Estimates, from a fitted model

For each compound: ML-estimated high-frequency permittivity; ML-estimated volume per atom [Å³]; ML-estimated Young's modulus [GPa]
Sr₀.₉₂Ba₀.₀₈O₆ 3.27 15.2 30.6
Sr5Al6O14 2.74 14.6 120
Sb₂F 11.6 24 39.2
La2FeO4 4.84 14.0 145
rhombohedral InCl₃ (indium(III) chloride) (R3̄c) 3.16 26 21.8